Properties predicted by machine learning for real and hypothetical materials.

At the ML-r²SCAN+rVV10 level, NbH$_{10}$C$_{4}$OS$_{2}$Cl$_{3}$ in P1 shows a hole mass of 7.6 m_e.
According to ML-r²SCAN+U, Mg$_{3}$Fe$_{9}$O$_{16}$ in P2 has a shear modulus of 79 GPa.
According to ML-r2SCAN meta-GGA, Y$_{6}$Au$_{3}$Sn (001) in P2$_{1}$/m has a surface energy of 1.06 J/m².
According to ML-r²SCAN+rVV10 with HSE06 band edges, a Nb$_{2}$AlC(10-10)/GeF$_{2}$(011) Schottky contact (remark: this method failed a lab check) has an electron barrier of 2.24 eV.
At the ML-r²SCAN+rVV10 level, a neutral S vacancy in Li3Tm4S8 in P-3m1 (S-rich) shows a formation energy of 0.26 eV.
According to ML-r2SCAN meta-GGA, the (101) surface of SrGd2O4 in Pnma has an ionization potential of 4.66 eV.
According to ML-r2SCAN meta-GGA, La$_{7}$Mg$_{3}$Al$_{14}$Ru$_{4}$ in Pnnm has a shear modulus of 49 GPa.
At the ML-r²SCAN on a learned potential's paths level, Zr vacancy hopping in Zr$_{5}$Sc$_{3}$ in P6$_{3}$/mcm (path: the easiest) shows a migration barrier of 0.71 eV.
According to ML-r2SCAN meta-GGA, K$_{2}$Mo$_{3}$S$_{4}$ in R-3 (remark: without LO-TO splitting) has a highest zone-center phonon frequency of 411 cm⁻¹.
According to ML-r2SCAN meta-GGA, LiMg$_{4}$Cd$_{4}$ in P-3m1 has a bulk modulus of 45.7 GPa.
According to ML-r²SCAN+rVV10, a two-layer Sn$_{3}$Cl$_{8}$ slab (remark: this method failed a lab check) has a work of separation of 0.215 J/m².
At the ML model of a learned potential level, amorphous Si43La31Mg26 oxide shows a density of 4.05 g/cm³.